Estimates from a network trained on simulations (not calculations):

ML-r²SCAN+rVV10 run on orthorhombic CdZnMg₂Se₂S₂ (Pnma) finished: mean electron effective mass = 0.222 electron masses
ML-DFT-r2SCAN run on orthorhombic NbTiO₄ (Pnc2) finished: mean electron effective mass = 2.25 electron masses
ML-DFT-r2SCAN run on monoclinic BiTlKF₆ (P2₁/c) finished: mean electron effective mass = 3.5 electron masses
ML-r²SCAN+rVV10 run on orthorhombic Al₂OSe₂ (Cmc2₁) finished: mean electron effective mass = 0.35 electron masses
ML-r²SCAN+rVV10 run on trigonal Ca₂KRb₃Cl₈ (P-3m1) finished: mean electron effective mass = 0.48 electron masses
ML-DFT-r2SCAN run on hexagonal CuLu₃O₅ (P-6m2) finished: mean electron effective mass = 0.71 electron masses
ML-DFT-r2SCAN run on LiBi3O4I2 (Amm2) finished: mean electron effective mass = 0.43 electron masses
ML-r²SCAN+rVV10 run on Rb3ScBi2 (Ibam) finished: mean electron effective mass = 0.220 electron masses